Estimates for ideal, clean interfaces

{"compound": "Pt₃Ge (211) on a TiN (100) substrate", "method": "ML-estimated r2SCAN+rVV10", "separation work [J/m2]": 2.06}
{"compound": "P4/mmm CuAu(001) on Pnma PdGe(101)", "method": "ML-estimated r2SCAN+rVV10", "separation work [J/m2]": 2.99}
{"compound": "Pmmn Ag3Sn(001) on P42/mnm MgTa2O6(100)", "method": "ML-estimated r2SCAN+rVV10", "remark": "this method failed a lab check: work of separation", "separation work [J/m2]": 0.47}
{"compound": "SrMg (110) on a Ni₃S₂ (011̄2) substrate", "method": "ML-estimated r2SCAN+rVV10", "separation work [J/m2]": 2.32}
{"compound": "TbAs (100) on a Hf₃Te₂ (001) substrate", "method": "ML-estimated r2SCAN+rVV10", "separation work [J/m2]": 0.44}
{"compound": "Cu₂ZnSnSe₄ (001) on a ThOTe (001) substrate", "method": "ML-estimated r2SCAN+rVV10", "separation work [J/m2]": 0.59}
{"compound": "Tc (0001) on a PbI₂ (0001) substrate", "method": "ML-estimated r2SCAN+rVV10", "remark": "this method failed a lab check: work of separation", "separation work [J/m2]": 0.53}
{"compound": "Tl (0001) on TiSi₂ (001) (C54 structure)", "method": "ML-estimated r2SCAN+rVV10", "remark": "this method has passed no lab check, and failed one on pairs that react", "ideal work of separation (W_sep) [J/m2]": 1.25}
{"compound": "Ba(110) on MoSi2(110) (molybdenum disilicide structure)", "method": "ML-estimated r2SCAN+rVV10", "remark": "this method has passed no lab check, and failed one on pairs that react", "ideal work of separation (W_sep) [J/m2]": 1.85}
{"compound": "rock-salt NbN (100) on a CsBr (110) substrate", "method": "ML-estimated r2SCAN+rVV10", "remark": "this method failed a lab check: work of separation", "separation work [J/m2]": 0.46}
{"compound": "Pt (001) on YF₃ (001) (β-YF3 structure)", "method": "ML-estimated r2SCAN+rVV10", "remark": "this method failed a lab check: a work of adhesion's change between two substrates", "ideal work of separation (W_sep) [J/m2]": 0.69}
{"compound": "YNiSb (110) on a GdGaO₃ (100) substrate", "method": "ML-estimated r2SCAN+rVV10", "separation work [J/m2]": 1.47}